# Output of a DFT surrogate for materials that may not exist (not simulated directly)

Pt host with Y solute at T = 550 K by ML-DFT (r2SCAN) → free energy of segregation to grain boundaries -0.73 eV